Learned estimates of DFT results (not calculations)

AgNb2O6 (space group I222), substitutional Li impurity at the Nb site
functional: ML-r2SCAN with HSE06 band edges
remark: further charges may be stable
(-1/0) level relative to the valence band maximum: 0.70 eV